Neither calculated nor measured, every value below is a machine-learned model's estimate of what the named method would find. Some random noise has been added.

For a Hf–Sb defect pair (HfAl–SbAl) in aluminum nitride, the binding energy (positive if they attract) (between neutral defects) at the ML-estimated HSE level of theory is 0.2 eV.
For B on In's site next to Re on In's site in bixbyite In2O3 (Ia-3), the ML-estimated HSE binding energy for neutral defects (isolated defects minus complex) is 0.7 eV.
Next is the Fe_{i}-C_{As} associate in zinc-blende BAs, where ML-estimated HSE puts the complex binding energy (neutral defects, isolated defects minus complex) at about 1.78 eV.
The entry for the $\mathrm{Pd_{Si}}$–$\mathrm{Mn_{N}}$ complex in sinoite (disilicon dinitride oxide) records the ML-estimated HSE pairing energy (neutral pair from neutral constituents, energy cost of separating the pair) as 3.88 eV.
The binding energy (positive if they attract) (between neutral defects) that ML-estimated HSE assigns to a vacancy of O next to Sr on Si's site in α-quartz SiO2 (P3221) is 6.6 eV.
Property: association energy (positive if bound) for neutral defects; system: a Hf interstitial defect next to an As substitutional on Zn in ZnSe (zinc selenide); ML-estimated HSE value: 2.73 eV.
Note on interstitial C next to interstitial Mn in tetragonal SrTiO3 (I4/mcm): binding energy of the complex (neutral defects, energy cost of separating the pair) with ML-estimated HSE is 4.5 eV.
The predicted binding energy (positive if they attract) (between neutral defects) for a Ru dopant on an Al site complexed with a Co dopant on an Al site in 2H-AlN, using ML-estimated HSE, is 1.7 eV.
Result for C on N's site next to interstitial Li in BN (F-43m), ML-estimated HSE level, binding energy of the complex (positive means attraction) for neutral pair from neutral constituents: 4.2 eV.
The ML-estimated HSE data give the pair binding energy (neutral defects, > 0 is attractive) for Se on O's site next to Sn on Si's site in α-quartz SiO2 (P3221) as 1.1 eV.
